Si2SeS3 [Cm], B on Si's site, in the growth that favours it most by ML-r²SCAN+rVV10 with HSE06 band edges (remark: further charges may be stable) → formation energy with Fermi level at valence band top (charge 0) 1.44 eV